Estimated by a model fitted to DFT

4H-SiC (P63mc), Mg on Si's site next to Si on C's site; estimated HSE06; binding energy of the 0 complex 1.42 eV
wurtzite AlN, Sr-on-Al substitution and one O atom in place of a host N atom on neighbouring sites; ML-predicted HSE06; energy released by the reaction O_N(+1) + Sr_Al(0) → O_N–Sr_Al(+1) 1.08 eV
hexagonal La2O3, one C atom in an interstitial position directly beside substitutional Mg on the La site; estimated HSE06; binding energy (positive if they attract) (Mg_La(-1) + C_i(+2) → Mg_La–C_i(+1)) 1.53 eV
anatase TiO2 (I41/amd), Sc on Ti's site next to Si on Ti's site; ML-estimated HSE06; binding energy (positive if they attract) (Fermi level at the host's own trapped hole's level) 0.28 eV
α-quartz SiO2, vacancy of Si next to interstitial Be; surrogate HSE06; binding energy of the -1 complex 6.58 eV
θ-Al2O3, Nb in place of one Al atom next to a H interstitial; surrogate HSE06; pair binding energy (Nb_Al(0) + H_i(+1) → Nb_Al–H_i(+1)) 1.35 eV
monoclinic ZrO2 (P21/c), Li_Zr-Be_i pair; ML-HSE06; binding energy in the neutral charge state 7.56 eV
wurtzite GaN, complex of an Y atom occupying a Ga site and a Na interstitial; ML-estimated HSE06; pair binding energy (Y_Ga(0) + Na_i(+1) → Y_Ga–Na_i(+1)) 0.12 eV
zinc-blende SiGe, copper interstitial next to a manganese interstitial, an ordered alloy; ML-HSE06; energy gain upon Cu_i(+1) + Mn_i(+1) → Cu_i–Mn_i(+2) 0.19 eV
silicon, nearest-neighbour configuration of interstitial Cr and a single Pt atom replacing Si; surrogate HSE06; binding energy (positive if they attract) (Fermi level at the valence band's top) 0.41 eV
Hf0.5Zr0.5O2 in hafnia's polar orthorhombic form, with Hf and Zr in alternate (001) planes, nearest-neighbour pair of K at an interstitial site and W on the Hf sublattice; surrogate HSE06; charge-conserving binding energy for W_Hf(+2) + K_i(+1) → W_Hf–K_i(+3) 0.02 eV
m-HfO2, first-neighbour pair formed by the K_i defect and a single Ti atom replacing Hf; surrogate HSE06; binding energy with pair and constituents neutral 2.59 eV
wurtzite ZnO, Y at a site normally held by Zn directly beside the Na_i defect; ML-predicted HSE06; charge-neutral pair binding energy -0.45 eV
C (Fd-3m), complex of an Al_C substitution and Ru replacing a C atom; ML-predicted HSE06; Fermi-level-dependent binding energy at the valence band's top 1.94 eV
bixbyite In2O3, single Ag atom replacing In next to one C atom in place of a host In atom; ML-estimated HSE06; binding energy (Fermi level at the conduction band's bottom) 1.33 eV
β-Ga2O3, Sr on Ga's site next to Ti on Ga's site; ML-HSE06; pair binding energy (Sr_Ga(-1) + Ti_Ga(0) → Sr_Ga–Ti_Ga(-1)) 0.02 eV
InGaZnO4 (P2/m), one Te atom in place of a host O atom as a nearest neighbour of Cd at a site normally held by Ga, an ordered alloy; surrogate HSE06; equilibrium binding energy at the valence band's top 2.13 eV
rock-salt MgO, P-on-Mg substitution next to the Sc_Mg substitutional defect; surrogate HSE06; reaction energy gain for P_Mg(-1) + Sc_Mg(+1) → P_Mg–Sc_Mg(0) 0.97 eV
HfSiO4 (I41/amd), B at a Si site next to substitutional Sc on the Si sublattice; ML-estimated HSE06; neutral complex dissociation energy 1.25 eV
β-Si3N4, Nb in place of one Si atom beside a La_Si substitution; ML-HSE06; charge-neutral pair binding energy 2.95 eV
cubic Y2O3, Cd at an Y site next to a V_O vacancy; estimated HSE06; binding energy (positive if they attract) (Fermi level at the conduction band's bottom) 0.83 eV
zinc-blende ZnS, Cl on S's site next to Ti on Zn's site; ML-estimated HSE06; binding energy with pair and constituents neutral 0.97 eV
zinc-blende GaAs, Mo_Ga substitutional defect directly beside the Be_Ga substitutional defect; ML-predicted HSE06; energy gain upon Be_Ga(-1) + Mo_Ga(0) → Be_Ga–Mo_Ga(-1) 0.06 eV
zinc-blende GaSb (F-43m), Ba_Ga-Re_Ga pair; estimated HSE06; equilibrium binding energy at the valence band's top 0.47 eV